Within ML-HSE06, Rb2LaSb4O12F in R-3 is found to have an estimated E$_g$^dir (with SOC) of 4.32 eV. AcBeThN$_3$ in P2$_1$/m, No. 11 was studied in ML-HSE06, where its estimated E$_g$^dir (with SOC) equals 1.43 eV. Rb$_5$BiS$_4$ in C2/m, No. 12 was studied in ML-HSE06, where its estimated E$_g$^dir (with SOC) equals 2.52 eV. Within ML-r2SCAN, NbVIr$_2$Sn$_2$ in Pm, No. 6 is found to have an estimated E$_g$^dir (with SOC) of 0.69 eV. Ba$_4$TiSb$_4$ in P4$_2$/nmc, No. 137 was studied in ML-HSE06, where its estimated E$_g$^dir (with SOC) equals 0.91 eV. Within ML-HSE06, SrLuF$_5$ in C2/c, No. 15 is found to have an estimated E$_g$^dir (with SOC) of 8.98 eV. RbKNaAs in Cmme, No. 67 was studied in ML-r2SCAN+rVV10, where its estimated E$_g$^dir (with SOC) equals 0.64 eV. Within ML-HSE06, Na$_2$LiRh$_3$F$_{12}$ in R$\bar{3}$m, No. 166 is found to have an estimated E$_g$^dir (with SOC) of 3.41 eV.